Surrogate-model predictions

| Crystal | Functional | Remark | Work of separation [J/m²] |
|---|---|---|---|
| P63/mmc Lu(10-10) on Fm-3m CaO(100) | estimated r2SCAN+rVV10 | this method failed a lab check: work of separation | 1.47 |
| AuZn(100)/LaNbO4(110) interface | estimated r2SCAN+rVV10 | this method failed a lab check: work of separation | 1.02 |